Estimates for ideal, clean interfaces

ML-estimated r2SCAN+rVV10 predicts that cubic ZrRu (100)/cubic HoTe (100) has a work of separation of 2.63 J/m².

ML-estimated r2SCAN+rVV10 gives hexagonal NbN (101̄2)/tetragonal Zr₃Te (100) a work of separation of 4.21 J/m².

ML-estimated r2SCAN+rVV10 gives R-3 Mo3Te4(11-20) on P4/mmm MnPt(001) a work of separation of 1.75 J/m².

ML-estimated r2SCAN+rVV10 gives hexagonal RhTe (101̄0)/cubic NiAl (110) a work of separation of 1.95 J/m².

ML-estimated r2SCAN+rVV10 predicts that orthorhombic SrNbO₃ (010)/cubic HfN (100) has a work of separation of 1.88 J/m².

ML-estimated r2SCAN+rVV10 predicts that P63/mmc ZrNi3(10-10) on Fm-3m Co(110) has a work of separation of 4.19 J/m².

ML-estimated r2SCAN+rVV10 predicts that cubic InP (110)/cubic ZnAl₂O₄ (110) has a work of separation of 1.14 J/m².

ML-estimated r2SCAN+rVV10 predicts that Pnma SrRuO3(010) on Pm-3m ThRh3(100) has a work of separation of 4.81 J/m².

ML-estimated r2SCAN+rVV10 gives P63/mcm Y5Si3(0001) on R-3m B(10-11) (remark: this method failed a lab check: work of separation) a work of separation of 3.26 J/m².

ML-estimated r2SCAN+rVV10 predicts that tetragonal PaAs₂ (001)/tetragonal TiAl₃ (001) has a work of separation of 2.66 J/m².

ML-estimated r2SCAN+rVV10 predicts that cubic BaO (100)/tetragonal HgCdTe₂ (100) [zincblende (110)] has a work of separation of 0.5 J/m².

ML-estimated r2SCAN+rVV10 gives rhombohedral Ti₅Al₂C₃ (0001)/hexagonal Re (0001) a work of separation of 5.16 J/m².

ML-estimated r2SCAN+rVV10 predicts that tetragonal ZrH₂ (112)/orthorhombic SrZrO₃ (001) (remark: this method failed a lab check: work of separation) has a work of separation of 1.99 J/m².

ML-estimated r2SCAN+rVV10 predicts that cubic Na (110)/orthorhombic IrGe (001) has a work of separation of 1.69 J/m².

ML-estimated r2SCAN+rVV10 gives orthorhombic Nb₂C (100)/cubic Rh (100) a work of separation of 4.47 J/m².

ML-estimated r2SCAN+rVV10 gives cubic TiN (100)/tetragonal BPO₄ (100) (remark: this method failed a lab check: work of separation) a work of separation of 0.6 J/m².

ML-estimated r2SCAN+rVV10 predicts that cubic HfB₁₂ (100)/orthorhombic Y₃TaO₇ (010) (remark: this method failed a lab check: work of separation) has a work of separation of 1.67 J/m².

ML-estimated r2SCAN+rVV10 predicts that tetragonal TaP (101)/cubic NaI (100) (remark: this method failed a lab check: work of separation) has a work of separation of 0.44 J/m².

ML-estimated r2SCAN+rVV10 gives Pnma Ca2SiO4(110) on Cmcm InI(001) a work of separation of 0.83 J/m².

ML-estimated r2SCAN+rVV10 gives P4/mmm TaRu(110) on Fd-3m TiW(100) [bcc (100)] a work of separation of 4.8 J/m².

ML-estimated r2SCAN+rVV10 gives tetragonal CuMnAs (100)/tetragonal YSi₂ (103) a work of separation of 2 J/m².

ML-estimated r2SCAN+rVV10 gives tetragonal CrO₂ (101)/trigonal Mg₄Nb₂O₉ (0001) (remark: this method failed a lab check: work of separation) a work of separation of 1.17 J/m².

ML-estimated r2SCAN+rVV10 predicts that rhombohedral LaCuO₃ (101̄4)/cubic ZnS (110) (remark: this method failed a lab check: work of separation) has a work of separation of 1.21 J/m².

ML-estimated r2SCAN+rVV10 gives cubic MgO (100)/tetragonal TlInSe₂ (211) a work of separation of 0.5 J/m².